A fitted model's guesses (not simulated directly):

crystal & space group & functional & universal anisotropy index (5G_V/G$_R$ + K$_V$/K$_R$ − 6) \\
\hline
LiHoSe$_2$ & R-3m, no. 166 & ML-r2SCAN & 0.63 \\
Co4Rh2S9O36 & R-3 & ML-r2SCAN & 0.282 \\